A fitted model's guesses for real and hypothetical materials (not simulated directly):

| Compound | Space group | Theory | Result |
|---|---|---|---|
| monoclinic SbAs3Se6 | P21/m | ML-r2SCAN+rVV10 | hole effective mass m_p* 0.77 m₀ |
| Ga4AlSb5 | R3m | ML-r2SCAN+rVV10 | hole effective mass m_p* 0.323 m₀ |
| C16H26N2O7 | P1 | ML-r2SCAN+rVV10 | hole effective mass m_p* 12.2 m₀ |
| cubic K2NaGaF6 | Fm-3m | ML-r2SCAN+U | hole effective mass m_p* 6.9 m₀ |
| Li2Si3O7 | Cmc21 | ML-r²SCAN | hole effective mass m_p* 10.0 m₀ |
| tetragonal AgAlSiS4 | I-4 | ML-r2SCAN+rVV10 | hole effective mass m_p* 2.58 m₀ |
| monoclinic NaCaPS4 | P21/m | ML-r2SCAN, averaged at 300 K, over all directions | ⟨m_h*⟩ 1.25 m₀ |
| tetragonal Mg2CdHg2S5 | I-4m2 | ML-r2SCAN+rVV10 | hole effective mass m_p* 1.03 m₀ |
| monoclinic Ni3(NbO4)2·8H2O | C2/m | ML-r2SCAN+U+rVV10 | hole effective mass m_p* 8.1 m₀ |
| tetragonal Nb2Co2InSb | I-42d | ML-r2SCAN+rVV10 | hole effective mass m_p* 0.98 m₀ |
| tetragonal YAlO2Se | P4mm | ML-r²SCAN | hole effective mass m_p* 0.80 m₀ |
| rhombohedral SrCa4Al8O17 | R3 | ML-r²SCAN | hole effective mass m_p* 9.6 m₀ |
| orthorhombic BaAu2SnSe4 | Pban | ML-r²SCAN | hole effective mass m_p* 0.71 m₀ |
| monoclinic Cu3Sr4Al7O18 | C2/m | ML-r2SCAN, averaged at 300 K, over all directions | ⟨m_h*⟩ 10.4 m₀ |
| monoclinic Cs4YSe4 | C2/m | ML-r2SCAN+rVV10 | hole effective mass m_p* 3.6 m₀ |
| tetragonal Tl4CoGeS7 | P-4m2 | ML-r2SCAN+rVV10 | hole effective mass m_p* 1.32 m₀ |
| tetragonal Sr3(SeS3)2F2 | P42212 | ML-r²SCAN | hole effective mass m_p* 2.38 m₀ |
| tetragonal Cs2KPaF8 | I-4m2 | ML-r²SCAN | hole effective mass m_p* 16.5 m₀ |
| monoclinic Fe2Sb(AsO4)3 | C2/c | ML-r2SCAN+U | hole effective mass m_p* 20.4 m₀ |
| monoclinic Sr6TeSe3S2 | C2/m | ML-r2SCAN+rVV10 | hole effective mass m_p* 0.76 m₀ |
| monoclinic Mo5O14F2 | Cm | ML-r2SCAN+rVV10 | hole effective mass m_p* 2.64 m₀ |
| rhombohedral K3B6O10Br | R3m | ML-r²SCAN | hole effective mass m_p* 12.4 m₀ |
| monoclinic C4H14Na2O9In4 | Pc | ML-r2SCAN+rVV10 | hole effective mass m_p* 8.6 m₀ |
| triclinic C24H36Pt10Ni | P-1 | ML-r2SCAN+rVV10 | hole effective mass m_p* 2.71 m₀ |
| triclinic ScTiSbO6 | P1 | ML-r2SCAN+rVV10 | hole effective mass m_p* 3.6 m₀ |
| tetragonal MgLa2CuO5 | I4/mcm | ML-r²SCAN | hole effective mass m_p* 3.7 m₀ |
| Mn2(SO4)3 | C2/c | ML-r²SCAN | hole effective mass m_p* 8.2 m₀ |
| Mg2Np3VO12 | F222 | ML-r²SCAN | hole effective mass m_p* 10.9 m₀ |
| monoclinic BaRa2SrMg2Si3S12 | P21/m | ML-r²SCAN | hole effective mass m_p* 1.86 m₀ |
| triclinic CsK2TlGa4I16 | P-1 | ML-r2SCAN+rVV10 | hole effective mass m_p* 4.5 m₀ |
| LaBi3Fe4O12 | Pm | ML-r2SCAN+U | hole effective mass m_p* 1.61 m₀ |
| monoclinic Ge3TcS8F48 | C2/m | ML-r2SCAN+rVV10 | hole effective mass m_p* 46 m₀ |